Machine-learning estimates, not calculations

Task: estimate the ML-predicted r2SCAN+rVV10 result for R-3m Sr2NI(10-14) on Fddd RuAl2(001).
Answer: work of separation (WoS) 1 J/m2

Task: estimate the ML-predicted r2SCAN+rVV10 result for Pm-3m VRh3 (100) deposited on Fm-3m BaF2 (111) (remark: this method failed a lab check: work of separation).
Answer: work of separation (WoS) 0.98 J/m2